The numbers that follow are not calculations or measurements: all are machine-learned estimates of what the specified method would give. Some random noise has been added.

Note on Ag(111) on ZrO2(-111) (baddeleyite structure) with a sheet density of 7.5e14 Cl atoms per cm² between them (remark: not checked against measurements): relaxed separation work with estimated r2SCAN is about 0.37 J/m2.
With estimated HSE06, the pair dissociation energy (energy needed to split the neutral pair into isolated neutral defects) for a pair of adjacent defects in HfZrO4 comprising the Sb-on-Zr substitution and the Se-on-O substitution is 0.5 eV.
Property: segregation energy (energy change on moving the dopant from inside the semiconductor to its most stable interface site); system: the B_Si substitutional defect at the ScB2/Si(001) interface (remark: an idealized interface); estimated r2SCAN value: -1.1 eV.
Turning to substitutional Zn at the SiGe(001) face beneath a layer of Nb (bcc) (remark: an idealized interface), the estimated r2SCAN bulk-to-interface transfer energy (dopant energy at the best interface site minus that in the semiconductor) amounts to -1.5 eV.
System: Li at an interstitial site bound to a vacancy with one N on neighbouring lattice sites in germanium; functional: estimated HSE06; interstitial detachment energy (cost of moving the added interstitial far from the cluster, all species neutral): 2.3 eV.
With estimated HSE06, the defect binding energy (pair and separate parts all uncharged, positive means bound) for a pair of adjacent defects in Ge (Fd-3m) comprising Bi on the Ge sublattice and P at a site normally held by Ge is 0.4 eV.
What does estimated r2SCAN give for the relaxed adhesion energy (work per area to split the interface, minimized over which surface keeps the impurity) of Bi(0001) bonded to TaN-ended TaN(10-11) (tungsten carbide structure) with 11.9 atoms of C per square nanometre in between (remark: not checked against measurements)? about 0.04 J/m2.
The estimated r2SCAN segregation energy (final minus initial energy as the dopant leaves the semiconductor interior for the best interface site) for a single Mn interstitial placed at the ScGe (CrB type)-on-Ge(001) interface (remark: an idealized interface) is -2.59 eV.
The table lists the estimated r2SCAN interface segregation energy (lowest-energy interface site minus semiconductor bulk site) for the Hf_i defect at the boundary between Si(111) and a film of WGe2 (remark: an idealized interface) as about -2.2 eV.
System: an interstitial W atom next to the Te_Ge substitutional defect in germanium (remark: all defects neutral); functional: estimated HSE06; defect-pair binding energy: 0.5 eV.
With the estimated r2SCAN functional, the segregation energy per atom (most stable interface position minus a position inside the semiconductor) for the Cl interstitial located at the SiGe(001)/MoIr3 boundary (remark: an idealized interface) works out to -3.0 eV.
As for an extra Cr atom between lattice sites at the Si(111) face beneath a layer of ZrW2 (remark: an idealized interface), the best-site segregation energy (interface minus semiconductor interior) with estimated r2SCAN comes out at about -1.9 eV.
Using estimated HSE06, we find that the pair binding energy for Fe on the Si sublattice paired with Hf on the Si sublattice at nearest-neighbour distance in silicon (remark: all defects neutral) is 1.47 eV.
At the estimated HSE06 level, the neutral-pair binding energy for interstitial Pt directly beside an interstitial Al atom in MgO (Fm-3m) is 3.6 eV.
The value we adopt for the estimated r2SCAN+rVV10 relaxed film-substrate work of separation of W(110) deposited over 0.75 ML of N on V-ended V3Si(001) (A15 structure) (remark: this method has passed no lab check, and failed one on pairs that react) is 4.3 J/m².
